{"formula": "Pb(001) on YB6(111) (calcium hexaboride structure)", "xc": "ML-r2SCAN+rVV10", "remark": "this method failed a lab check", "interfacial work of separation [J/m²]": 0.7}
{"formula": "Pt(111) in contact with N-terminated MoN(11−20)", "xc": "ML-r2SCAN+rVV10", "remark": "this method failed a lab check", "interfacial work of separation [J/m²]": 2.0}
{"formula": "Os(0001) in contact with HfSiO₄(101)", "xc": "ML-r2SCAN+rVV10", "remark": "this method failed a lab check", "interfacial work of separation [J/m²]": 1.3}
{"formula": "Ir(001) in contact with YB-terminated YB₂(11−21)", "xc": "ML-r2SCAN+rVV10", "remark": "this method failed a lab check", "interfacial work of separation [J/m²]": 4.8}
{"formula": "Ca(111) in contact with AlF₃(10−10)", "xc": "ML-r2SCAN+rVV10", "remark": "this method failed a lab check", "interfacial work of separation [J/m²]": 1.3}
{"formula": "Nb(110) in contact with Y₂Si₂O₇(110)", "xc": "ML-r2SCAN+rVV10", "remark": "this method failed a lab check", "interfacial work of separation [J/m²]": 1.4}
{"formula": "Os(0001) in contact with TaC(110)", "xc": "ML-r2SCAN+rVV10", "remark": "this method failed a lab check", "interfacial work of separation [J/m²]": 5.3}
{"formula": "V(110) in contact with C54-type TiSi₂(010)", "xc": "ML-r2SCAN+rVV10", "remark": "this method failed a lab check", "interfacial work of separation [J/m²]": 4.5}
{"formula": "Pd(111) in contact with B-terminated NbB₂(0001)", "xc": "ML-r2SCAN+rVV10", "remark": "this method failed a lab check", "interfacial work of separation [J/m²]": 4.0}
{"formula": "Ni(001) in contact with Mo-terminated Mo₃Si(001)", "xc": "ML-r2SCAN+rVV10", "remark": "this method failed a lab check", "interfacial work of separation [J/m²]": 4.5}
{"formula": "Rh(001) on ZrC(001) (rock salt structure)", "xc": "ML-r2SCAN+rVV10", "remark": "this method failed a lab check", "interfacial work of separation [J/m²]": 3.8}
{"formula": "Cd(0001) in contact with ZnF₂(100)", "xc": "ML-r2SCAN+rVV10", "remark": "this method failed a lab check", "interfacial work of separation [J/m²]": 0.3}
{"formula": "Co(0001) in contact with Mo₂C(110)", "xc": "ML-r2SCAN+rVV10", "remark": "this method failed a lab check", "interfacial work of separation [J/m²]": 4.1}
{"formula": "Pd(111) in contact with Mo₂N(101)", "xc": "ML-r2SCAN+rVV10", "remark": "this method failed a lab check", "interfacial work of separation [J/m²]": 3.5}
{"formula": "Sc(0001) in contact with Nb₂C(0001)", "xc": "ML-r2SCAN+rVV10", "remark": "this method failed a lab check", "interfacial work of separation [J/m²]": 3.7}
{"formula": "Zr(0001) in contact with Sr-terminated SrHfO₃(101)", "xc": "ML-r2SCAN+rVV10", "remark": "this method failed a lab check", "interfacial work of separation [J/m²]": 1.5}
{"formula": "W(110) in contact with N-terminated Ta₂N(11−21)", "xc": "ML-r2SCAN+rVV10", "remark": "this method failed a lab check", "interfacial work of separation [J/m²]": 3.9}
{"formula": "Cu3Au(111) on ZrO2(111) (baddeleyite structure)", "xc": "ML-r2SCAN+rVV10", "remark": "this method failed a lab check", "interfacial work of separation [J/m²]": 0.9}
{"formula": "Pt(001) on MoB(112) (α-MoB structure)", "xc": "ML-r2SCAN+rVV10", "remark": "this method failed a lab check", "interfacial work of separation [J/m²]": 4.7}
{"formula": "Ni(001) on WSi2(110) (molybdenum disilicide structure)", "xc": "ML-r2SCAN+rVV10", "remark": "this method failed a lab check", "interfacial work of separation [J/m²]": 4.8}
{"formula": "W(110) in contact with LaAlO₃(11−20)", "xc": "ML-r2SCAN+rVV10", "remark": "this method failed a lab check", "interfacial work of separation [J/m²]": 1.9}
{"formula": "Bi(0001) in contact with corundum-type In₂O₃(01−12)", "xc": "ML-r2SCAN+rVV10", "remark": "this method failed a lab check", "interfacial work of separation [J/m²]": 0.7}
{"formula": "Mo(110) on HfGeO4(112) (scheelite structure)", "xc": "ML-r2SCAN+rVV10", "remark": "this method failed a lab check", "interfacial work of separation [J/m²]": 2.5}
{"formula": "Rh(111) in contact with TaN-terminated Ta₂N(11−21)", "xc": "ML-r2SCAN+rVV10", "remark": "this method failed a lab check", "interfacial work of separation [J/m²]": 5.1}